Estimated by a model fitted to DFT

We ran ML-predicted HSE06 on Pt substituting for C directly beside Sc on the Si sublattice in 4H-SiC (space group P63mc) and found that its E_B (neutral) is 2.32 eV. When a complex of a boron-for-gallium substitution and vanadium at an interstitial site in α-GaN is calculated with ML-predicted HSE (remark: shallow levels aren't counted), the transition level ε(0/+) measured from the VBM is 3.03 eV. We ran ML-estimated HSE06 on O on the Ge sublattice with the Si-on-Ge substitution as its nearest neighbour in Ge-I (remark: shallow levels aren't counted) and found that its +1/0 ionization level above the VBM is 0.22 eV. When a complex of substitutional Fe on the Al site and a single Y atom replacing Al at nearest-neighbour separation in α-Al2O3 is calculated with surrogate HSE06, the binding energy (positive if they attract) (Fe_Al(+1) + Y_Al(0) → Fe_Al–Y_Al(+1)) is 0.34 eV. When the Cu_i-K_i pair in h-BN (space group P63/mmc) is calculated with ML-estimated HSE06 (remark: shallow levels aren't counted), the +3/+2 ionization level above the VBM is 0.12 eV. We ran ML-predicted HSE06 on the interstitial Zn atom [+1] in SiO2 (α-quartz) and found that its migration energy is 0.1 eV. We ran surrogate HSE06 on a vacancy of Ge next to interstitial Li in zinc-blende SiGe (an ordered alloy) and found that its binding energy with the Fermi level at mid-gap is 1.24 eV. When the +3 state of Sb on interstitial sites in MgO (rock-salt) is calculated with surrogate r2SCAN, the migration barrier is 2.17 eV. We ran ML-estimated HSE06 on Ca on Y's site next to interstitial Be in bixbyite Y2O3 (remark: shallow levels aren't counted) and found that its E(+2/+1) − E_VBM is 0.07 eV. When F at a substitutional site complexed with vanadium at a substitutional site in diamond (C) is calculated with ML-estimated HSE, the association energy (> 0 is attractive) for F_{C}⁻¹ + vanadium_{C}⁰ → (F_{C}-vanadium_{C})⁻¹ is 5.34 eV. We ran estimated HSE06 on an extra Na atom between lattice sites directly beside the N-on-Si substitution in diamond cubic Si (space group Fd-3m) and found that its binding energy (positive if they attract) (Fermi level at the conduction band's bottom) is 1.16 eV. We ran estimated HSE06 on the 1NN complex of Zr at a site normally held by La with one F atom in an interstitial position in hexagonal La2O3 (space group P-3m1) and found that its association energy for Zr_La(-1) + F_i(-1) → Zr_La–F_i(-2) is 0.3 eV. When Ti in interstitial configuration in the +4 charge state in zinc-blende ZnSe is calculated with ML-predicted r2SCAN, the migration barrier is 1.73 eV. We ran ML-HSE06 on Se occupying one S site paired with substitutional Re on the W site at nearest-neighbour distance in bulk 2H-WS2 (remark: shallow levels aren't counted) and found that its CBM-referenced depth of ε(+1/0) is 0.49 eV. When Na on Hf's site next to interstitial Cr in monoclinic HfO2 is calculated with surrogate HSE06, the pair binding energy at total charge -2 is 1.54 eV. When Be on Zr's site next to Cu on Zr's site in monoclinic ZrO2 (space group P21/c) is calculated with ML-predicted HSE06, the energy released by the reaction Be_Zr(0) + Cu_Zr(-1) → Be_Zr–Cu_Zr(-1) is 1.44 eV. When Y occupying one Hf site next to one K atom in place of a host Zr atom in Hf0.5Zr0.5O2 in hafnia's polar orthorhombic form, with Hf and Zr in alternate (001) planes is calculated with estimated HSE06 (remark: shallow levels aren't counted), the transition level above valence band (+2/+1) is 0.42 eV. When a Cr_i interstitial beside substitutional Ga on the B sublattice in cubic BAs is calculated with ML-HSE06, the binding energy (positive if they attract) (Ga_B(0) + Cr_i(0) → Ga_B–Cr_i(0)) is 0.13 eV. When In on La's site next to N on O's site in rhombohedral LaAlO3 is calculated with ML-estimated HSE06, the charge-conserving binding energy for In_La(0) + N_O(+4) → In_La–N_O(+4) is 0.76 eV. We ran estimated r2SCAN on diffusing S interstitials carrying total charge -2 in orthorhombic YF3 and found that its long-range migration barrier is 1.11 eV. When the nearest-neighbour pair of P at a site normally held by N and Sr at a site normally held by Al in wurtzite AlN is calculated with ML-predicted HSE06 (remark: shallow levels aren't counted), the +5/+4 level, VBM-referenced is 0.28 eV. We ran estimated HSE06 on a vacancy of Ga next to interstitial Li in β-Ga2O3 (remark: shallow levels aren't counted) and found that its +1/0 level below the conduction band minimum is 2.99 eV. When a complex of Al replacing an In atom and I in place of one O atom in bixbyite In2O3 (space group Ia-3) is calculated with ML-HSE06 (remark: shallow levels aren't counted), the +5/+3 thermodynamic level (from VBM) is 0.14 eV. When the Se_N-V_N pair in beta-Si3N4 (space group P63/m) is calculated with ML-HSE06, the binding energy for E_F pinned at the conduction band's bottom is 1.01 eV.